# Predictions of a model fitted to DFT for materials that may not exist (not calculations)

Task: estimate the ML-r²SCAN result for TaIr$_{4}$Ge in Cm.
Answer: plasma frequency 3.2 eV

Q: What does ML-r²SCAN+rVV10 give for Ni$_{12}$B$_{3}$P in Pm?
A: The formation energy is -0.3 eV/atom.

Q: What does ML-r²SCAN give for Si–Zr–O glass (28.3 at.% Si, 5 at.% Zr and 66.7 at.% O) (remark: a learned potential made the glass)?
A: The static dielectric constant is 4.9.

Task: estimate the ML-r²SCAN result for a-SiO$_{2}$/(Ba,Te)O$_{x}$/a-HfO$_{2}$ (Ba:Te = 50:50 in the interlayer) (remark: a learned potential made the glass; this method failed a lab check; the HfO2 is largely crystalline).
Answer: threshold shift -1.04 V

Q: What does ML-HSE06 give for Pm4Sn2TaAsO13 in P21 (remark: 4f levels left out)?
A: The predicted band gap is 3.0 eV.

Task: estimate the ML model of a dielectric-dependent hybrid with spin–orbit coupling result for the PbHf$_{x}$Ge$_{1-x}$O$_{3}$ (x = 0.75)/SrZrO$_{3}$ interface on a (001) KTa$_{0.75}$Nb$_{0.25}$O$_{3}$ substrate (remark: this method failed a lab check).
Answer: hole barrier from the first layer into the second 1.2 eV

Task: estimate the ML-r²SCAN+U and HSE06 result for MgZnGeO4 in P4122.
Answer: static dielectric constant 9

Task: estimate the ML-r²SCAN+rVV10 result for AlSnGeAs in Pmn2$_{1}$.
Answer: shear modulus 40 GPa

Task: estimate the ML-r²SCAN+rVV10 result for a CdAl$_{2}$F$_{8}$(001) slab in P4$_{2}$/n.
Answer: ionization energy 9.7 eV

Task: estimate the ML-r²SCAN+rVV10 result for Sb(0001) on YVO4(110) (zircon structure) (remark: this method failed a lab check).
Answer: work of separation 0.3 J/m²

Q: What does ML-HSE06 with spin–orbit coupling give for the In$_{0.625}$Al$_{0.25}$Ga$_{0.125}$As/In$_{0.75}$Al$_{0.125}$Ga$_{0.125}$As$_{0.3125}$P$_{0.6875}$ interface on a (001) GaAs substrate (remark: this method failed a lab check)?
A: The electron barrier from the first layer into the second is 0.1 eV.

Task: estimate the ML-r²SCAN result for a Zr$_{4}$VCo$_{5}$(215) slab in P4/mmm.
Answer: surface energy 2.3 J/m2